Values estimated by a neural network for materials that may not exist.

Formula & Symmetry & System & Method & Remark & Result \\
\hline
orthorhombic Ag$_5$PTe$_2$Se$_4$ & No. 38 & Te_Ag + Ag_Te antisite pair, charge: 0 & ML-r²SCAN+rVV10 & - & energy required to interchange two atoms on nearby lattice sites 1.3 eV \\
tetragonal Ca$_2$Zr$_2$Ti$_{16}$Zn$_6$Cu(213) & No. 139 & - & ML-r2SCAN & - & work function 3.6 eV \\
triclinic dimethylammonium trichlorocuprate & No. 2 & - & ML-r²SCAN+rVV10 & - & modulus of elasticity in shear 7 GPa \\
RuO$_2$ in contact with AlN(0001) & - & - & ML-r2SCAN & - & interfacial energy γ -3.7 J m-2 \\
La2IrGa & P21/m & (102) surface & ML-RPBE & - & CO adsorption energy (RPBE) -1.9 eV \\
monoclinic SnTa$_2$O$_6$ & No. 15 & Si$_\text{Sn}$, at the allowed chemical potentials that minimize its formation energy & ML-r²SCAN with HSE06 band edges & further charges may be stable & defect formation energy E^f for a mid-gap Fermi level 2.7 eV \\
tetragonal La$_2$Zn$_4$ThO$_4$S$_5$ & No. 119 & N$_\text{O}$ & ML-DD-RSH-CAM & further charges may be stable & ε(+1/0) − E$_v$ 0.7 eV \\
hexagonal Pa$_2$Ni$_9$P(0001) & No. 187 & - & ML-r2SCAN & - & work function 4.6 eV \\
ZrNi2Rh & Cmcm & - & ML-r2SCAN & - & heat of formation -0.6 eV atom⁻¹ \\
monoclinic KSbSe$_2$ & No. 15 & - & ML-HSE06 with spin-orbit coupling & - & estimated bandgap energy 1.6 eV \\
tetragonal MgTi$_2$MnSnO$_7$ & No. 99 & - & ML-r²SCAN+U & - & estimated bandgap energy 1.3 eV \\
monoclinic ordered BeSiAs$_{0.2}$P$_{1.8}$ & No. 13 & - & ML-r²SCAN+rVV10 & - & direction-averaged phonon thermal conductivity of the isotopically pure crystal at room temperature from the Boltzmann transport equation with r2SCAN 81 W m⁻¹ K⁻¹ \\
PdZrTe2 & R-3m & - & ML-HSE06 & - & estimated bandgap energy 0.0 eV \\
hexagonal TaSi$_2$(10$\bar{1}$0) on top of monoclinic InTaO$_4$(010) & - & - & ML-r²SCAN+rVV10 with HSE06 band edges & this method failed a lab check & E$_c$ − E$_F$ at the interface 1.0 eV \\
rhombohedral ordered LiTa$_{0.5}$Nb$_{0.5}$O$_3$ & No. 146 & Mn$_\text{Li}$, at the allowed chemical potentials that minimize its formation energy & ML-r²SCAN with HSE06 band edges & further charges may be stable & defect formation energy E^f for a mid-gap Fermi level -2.0 eV \\
tetragonal ordered MgSn$_{0.5}$Si$_{0.5}$As$_2$ & No. 121 & - & ML-r2SCAN & - & effective hole mass 0.5 m_0 \\